Surrogate-model predictions

[ML-r2SCAN+rVV10] CoSi2(111)/Cr(110) interface (remark: this method has passed no lab check, and failed one on pairs that react): work of separation = 3.9 J/m²
[ML-r2SCAN+rVV10] R-3c LaAlO3(01-12) on Pna21 MgGeN2(010): work of separation = 1.75 J/m²
[ML-r2SCAN+rVV10] Pm-3m PdCu3(110) on Pna21 BeSiN2(010) (remark: this method failed a lab check: work of separation): work of separation = 2.1 J/m²
[ML-r2SCAN+rVV10] trigonal Ta2C(01-11) on a hexagonal Cr2AlC(0001) substrate: work of separation = 4.83 J/m²
[ML-r2SCAN+rVV10] tetragonal PdHg(101) on a cubic ZrRu(100) substrate: work of separation = 3.25 J/m²
[ML-r2SCAN+rVV10] I4/mcm Ta5Si3(101) on Fm-3m Rb2Se(111) (remark: this method failed a lab check: work of separation): work of separation = 0.83 J/m²
[ML-r2SCAN+rVV10] tetragonal Cr5B3(112) on a hexagonal Hf(10-11) substrate: work of separation = 5.04 J/m²
[ML-r2SCAN+rVV10] Mg(0001) on OsO2(110) (rutile structure) (remark: this method has passed no lab check, and failed one on pairs that react): work of separation = 2.77 J/m²
[ML-r2SCAN+rVV10] Fm-3m Al(110) on P63/mmc Ru(10-10): work of separation = 4.24 J/m²
[ML-r2SCAN+rVV10] fcc Al(111) on a tetragonal MgSiAs2(001) substrate (remark: this method failed a lab check: work of separation): work of separation = 1.18 J/m²
[ML-r2SCAN+rVV10] cubic HfW2(100) on a tetragonal CaMoO4(001) substrate (remark: this method failed a lab check: work of separation): work of separation = 2.85 J/m²
[ML-r2SCAN+rVV10] P-6m2 WC(10-10) on Pnnm FeP2(001) (remark: this method failed a lab check: work of separation): work of separation = 3.53 J/m²
[ML-r2SCAN+rVV10] tetragonal Ti5Te4(110) on an α-Po(100) substrate: work of separation = 0.55 J/m²
[ML-r2SCAN+rVV10] cubic YB12(111) on a rhombohedral Ti8C5(0001) substrate: work of separation = 7.99 J/m²
[ML-r2SCAN+rVV10] I4/mcm TiSb2(110) on Fm-3m TiC(100): work of separation = 1.61 J/m²
[ML-r2SCAN+rVV10] rhombohedral SrCN2(01-12) on a tetragonal Bi2O2Se(103) substrate: work of separation = 0.69 J/m²
[ML-r2SCAN+rVV10] P4/mmm MnPt(110) on Pm-3m YMg(111): work of separation = 2.99 J/m²
[ML-r2SCAN+rVV10] hexagonal Ru(0001) on an orthorhombic CaTi2O4(021) substrate: work of separation = 3.51 J/m²
[ML-r2SCAN+rVV10] α-Ti3SiC2(10-12) on a hexagonal GaS(0001) substrate (remark: this method failed a lab check: work of separation): work of separation = 0.62 J/m²
[ML-r2SCAN+rVV10] cubic LaMg(111) on a tetragonal Mn2Au(001) substrate: work of separation = 2.36 J/m²
[ML-r2SCAN+rVV10] monoclinic Pt3Si(11-1) on a cubic K2PtCl6(100) substrate (remark: this method failed a lab check: work of separation): work of separation = 0.51 J/m²
[ML-r2SCAN+rVV10] fcc Ag(111) on an orthorhombic RuSb2(110) substrate (remark: this method failed a lab check: work of separation): work of separation = 1.29 J/m²
[ML-r2SCAN+rVV10] R-3m LiPb(10-11) on Pbcn V2C(110): work of separation = 2.69 J/m²
[ML-r2SCAN+rVV10] fcc Al(100) on an antifluorite Ir2P(111) substrate: work of separation = 3.83 J/m²